Machine-learning estimates for possibly hypothetical materials (not simulated directly)

When the MgWO4(010)–Pd(001) interface is calculated with ML-r²SCAN+rVV10 with HSE06 band edges, the E_c − E_F at the interface is 1.3 eV.
When a Cl dopant on an O site (Cl_O) in strontium orthogermanate [Fddd, no. 70] is calculated with ML-hybrid DFT (HSE06) (remark: further charges may be stable), the (1-/0) charge transition level above the VBM is 4.1 eV.